Learned estimates of DFT results for real and hypothetical materials

When NiAl(110) in contact with B-terminated AlB2(10−14) (aluminium diboride type) is calculated with ML-r2SCAN+rVV10 (remark: this method failed a lab check), the reversible work per unit area to separate the interface into two free surfaces is 2.65 J/m2.
When AgInGeSe4 (I-4) is calculated with ML-r2SCAN+rVV10, the ΔEf is -0.43 eV atom⁻¹.
When the SrMgSi(010) surface (Pnma) (from the bulk band edges) is calculated with ML-DFT (r2SCAN), the IP is 3.05 eV.
When Rb2HgCd2Te4 (I222) is calculated with ML-r2SCAN+rVV10, the rigidity modulus is 10.0 GPa.